Surrogate-model predictions

formula	theory	remark	work of separation (WoS) [J m⁻²]
NbGa₃(101) with a Nb₄AlC₃(0001) overlayer	estimated r²SCAN+rVV10	-	3.8
GaAs(111)B with a FeCo(110) overlayer	estimated r²SCAN+rVV10	this method failed a lab check: work of separation	2.6
TiH₂(101) with a ZrGe(001) overlayer	estimated r²SCAN+rVV10	-	1.9
Ge₄As₂Te₇(0001) with a Ti₃Ge(110) overlayer	estimated r²SCAN+rVV10	this method failed a lab check: work of separation	1.7
Si(100) with a CaMg₂Bi₂(101̄1) overlayer	estimated r²SCAN+rVV10	-	0.9
BiOI(001) with a TiC(100) overlayer	estimated r²SCAN+rVV10	this method failed a lab check: work of separation	0.3
Ir₄Si₅(001) with a LiZn(100) overlayer	estimated r²SCAN+rVV10	-	2.5
SrSiO₃(100) with an Y₂C(101̄4) overlayer	estimated r²SCAN+rVV10	this method failed a lab check: work of separation	1.1